Estimates from a network trained on simulations for materials that may not exist (not first-principles results):

Ta6Nb3Te2S3 in P2_1/m was studied in ML-r2SCAN+rVV10, where its predicted band gap equals 0.00 eV.